Er$_{3}$Si$_{5}$ on top of AlGaSb$_{2}$(110) | ML-DFT-r2SCAN | interface energy 0.22 J m-2
crystalline Hf$_{3}$VC$_{4}$/amorphous Al$_{2}$O$_{3}$ gate stack | ML-DFT-r2SCAN (remark: a learned potential made the glass; this method failed a lab check) | effective workfunction Φ$_{eff}$ 4.16 eV